Task: estimate the ML-r²SCAN result for a (0001) slab of CuSnTeO$_6$ (P312, #149).
Answer: VBM depth below vacuum 7.41 eV

Q: What does ML-r²SCAN+rVV10 give for a cadmium(0001)/berlinite-structured gallium phosphate (01$\bar{1}$2) stack (remark: this method failed a lab check)?
A: The work of separation is 0.52 J/m^2.

Q: What does ML-r²SCAN give for Ca$_2$MgSb$_2$ (Imma, #74)?
A: The K$_0$ is 38.6 GPa.

Task: estimate the ML-r²SCAN with HSE06 band edges result for the point defect Ru$_{\mathrm{Ta}}$ in tantalum pentoxide (Ta$_2$O$_5$) (C2/c, #15) (Δμ at the growth limit of lowest defect ΔH$_f$) (remark: further charges may be stable).
Answer: formation energy (E$_F$ = E$_g$/2) 1.26 eV

Q: What does ML-r²SCAN give for a (118) slab of Ti$_4$IrSi$_7$ (I$\bar{4}$m2, #119)?
A: The surface energy is 1.84 J/m^2.

Task: estimate the ML-r²SCAN result for a (114) slab of SrAu$_{10}$In (Pmmm, #47).
Answer: workfunction 4.41 eV

Task: estimate the ML-r²SCAN+rVV10 with HSE06 band edges result for monoclinic tantalum oxynitride (11$\bar{1}$) on top of tetragonal zinc thiogallate (100).
Answer: VBO (TaON relative to ZnGa$_2$S$_4$) -0.33 eV

Task: estimate the ML model of a dielectric-dependent hybrid + SOC result for a Na$_{0.5}$K$_{0.5}$NbO$_3$/sodium tantalate heterostructure on a (001) KTa$_{0.25}$Sb$_{0.75}$O$_3$ substrate (remark: this method failed a lab check).
Answer: CBO (NaTaO$_3$ relative to K$_{0.5}$Na$_{0.5}$NbO$_3$) 0.92 eV

Q: What does ML-HSE06 + SOC give for an AlSb$_{0.3125}$As$_{0.6875}$/gallium antimonide heterostructure on a (001) Zn$_{0.125}$Cd$_{0.875}$Se substrate (remark: this method failed a lab check)?
A: The VBO (AlAs$_{0.6875}$Sb$_{0.3125}$ relative to GaSb) is -0.77 eV.

Q: What does an ML model of the study of a defect (r²SCAN, against HSE06's band edges) give for the point defect Sb$_{\mathrm{S}}$ in Ag$_2$Ga$_2$SeS$_3$ (C2, #5) (remark: further charges may be stable)?
A: The defect formation energy for a midgap Fermi level, minimized over the allowed atomic chemical potentials is 1.34 eV.

Task: estimate the ML-r²SCAN result for the (001) surface of Sr3RuO6 (P21/c).
Answer: surface energy 0.85 J/m^2

Task: estimate the ML-r²SCAN result for AlZrF$_7$ (P2$_1$, #4).
Answer: ε$_{elec}$ from r2SCAN 2.23

Q: What does ML-HSE give for SrLaON (Pbcm, #57)?
A: The estimated band gap E$_g$ is 2.04 eV.

Q: What does an ML model of a dielectric-dependent hybrid + SOC give for NaNbO3/Ba0.5Sr0.5Hf0.75Ti0.25O3 on Ba0.5Sr0.5Sn0.25Ge0.75O3(001) (remark: this method failed a lab check)?
A: The VBO (NaNbO$_3$ relative to Ba$_{0.5}$Sr$_{0.5}$Hf$_{0.75}$Ti$_{0.25}$O$_3$) is 0.20 eV.

Q: What does ML-r²SCAN+rVV10 with HSE06 band edges give for a bismuth(0001)/La-terminated X1 oxyorthosilicate-structured lanthanum oxyorthosilicate (010) stack?
A: The φ$_{Bn}$ is 2.87 eV.

Task: estimate the ML-r²SCAN+rVV10 result for P63/mmc CuS(0001) on P-3m1 SnS2(0001) (remark: this method failed a lab check).
Answer: work of separation 0.73 J/m^2